Estimates, from a fitted model

Columns: ML-estimated C11 [GPa]; ML-estimated formation enthalpy [eV/atom]; ML-estimated thermal conductivity k [W/mK]; ML-estimated highest phonon frequency [cm-1]; ML-estimated characteristic Debye temperature [kelvin]
La6SeO12: 189 -3.28 2.46 703 383
Cu0.96Au0.04: 175 -0.01 287 258 331
PRu₃: 371 -0.32 8.8 422 336
SnW₂O₈: 126 -2.11 4.47 1050 311
Ba0.64Zn0.36O [P63mc]: 121 -2.55 1.66 610 307
Cu0.05Os0.95: 686 0.01 82 232 460
Ni₂B₂HC: 290 -0.12 31.5 1792 565
Mn₀.₂₅Mg₀.₇₅CO₃: 225 -2.17 4.25 1517 601
Co₀.₈Rh₀.₂: 273 -0.02 90 262 417
RbCaCl₃: 52 -2.62 1.56 264 230
Sm₀.₉₇Y₀.₀₃: 60 -0.04 7.7 125 168
MnBrF: 73 -2.07 2.32 368 235
TlHTeO4: 67 -1.07 1.10 1767 218
Nb0.77Rh0.23: 360 -0.27 21.1 286 383
Y5O4: 225 -2.83 13.7 450 432
YbMn₄Ga₈: 174 -0.29 9.7 276 334
IrTaW: 510 -0.31 12.4 261 314
Zn₀.₇₄Fe₀.₀₃₆Co₀.₁₄₄Mg₀.₀₈Al₂O₄: 291 -3.05 7.7 807 752
Tc₀.₉₄O₀.₀₆: 452 -0.12 33.6 280 426
Cs₂CrI₅: 16.9 -1.16 0.478 213 99.6
Sr₃MgTa₂O₉: 264 -3.34 2.98 851 453
Nb0.8Mo0.2: 274 -0.06 50 231 290
Bi₃S₄: 46.9 -0.30 2.52 285 185
V₀.₂₇Co₀.₇₃: 282 -0.11 41.2 266 522